La2AuZn (Fm-3m) was studied in ML-DFT-r2SCAN, where its reflectance (dip in reflectance) equals 57.0 %. tetragonal Zr5IrPt4 (P4/mmm, #123) was studied in ML-DFT-r2SCAN, where its reflectance (dip in reflectance) equals 30.7 %. Within ML-DFT-r2SCAN, tetragonal ordered HfPdGeIn0.5Al0.5 (P-4m2, #115) is found to have a reflectance (dip in reflectance) of 46.6 %. Within ML-DFT-r2SCAN, rhombohedral Th5Co8P4Se8 (R-3m, #166) is found to have a reflectance (dip in reflectance) of 34.9 %. monoclinic Sm4Cu3Sn4Ge (C2/m, #12) was studied in ML-DFT-r2SCAN, where its reflectance (dip in reflectance) equals 45.6 %. tetragonal LaTi2Ni2 (P4/mbm, #127) was studied in ML-DFT-r2SCAN, where its reflectance (dip in reflectance) equals 51.2 %. Mg3Ag4P4 (C2/m) was studied in ML-DFT-r2SCAN, where its reflectance (dip in reflectance) equals 34.5 %. tetragonal Ni9Cu2Ga (P4/mmm, #123) was studied in ML-DFT-r2SCAN, where its reflectance (dip in reflectance) equals 58.1 %.